Task: estimate the ML-r²SCAN result for PrRhGe (praseodymium rhodium germanide) (Pnma, #62).
Answer: reflectivity (650 nm) 45.8 %

Q: What does ML-r²SCAN give for Sc16Pt7Ge8 (scandium platinum germanide) (P1, #1)?
A: The reflectivity (650 nm) is 50.1 %.

Q: What does ML-r²SCAN+rVV10 give for ordered Sr0.5Ca0.5YSe2 (P2/m, #10)?
A: The reflectivity (650 nm) is 30.5 %.

Q: What does ML-r²SCAN give for CaAuGeAl2 (I4mm, #107)?
A: The reflectivity (650 nm) is 48.5 %.

Q: What does ML-r²SCAN give for LiTa2Cu6Pt2 (P-62c)?
A: The reflectivity (650 nm) is 56.3 %.

Q: What does ML-r²SCAN give for intermetallic Sr2MgRh2 (C2/m, #12)?
A: The reflectivity (650 nm) is 49.5 %.

Q: What does ML-r²SCAN give for La7YTi4Al28Ga8 (P3m1)?
A: The reflectivity (650 nm) is 60.7 %.

Task: estimate the ML-r²SCAN result for intermetallic Sr2Pd6CaGa (C2/m, #12).
Answer: reflectivity (650 nm) 49.7 %

Task: estimate the ML-r²SCAN result for Sc4AuCrO (scandium gold chromium oxide) (Cmcm, #63).
Answer: reflectivity (650 nm) 50.8 %

Q: What does ML-r²SCAN give for LaRhPdP2 (lanthanum rhodium palladium phosphide) (P4/nmm, #129)?
A: The reflectivity (650 nm) is 43.1 %.

Task: estimate the ML-r²SCAN result for intermetallic PtZnAl2 (Cmcm, #63).
Answer: reflectivity (650 nm) 57.6 %

Q: What does ML-r²SCAN give for intermetallic Cr4Hf3 (I4/mmm, #139)?
A: The reflectivity (650 nm) is 52.6 %.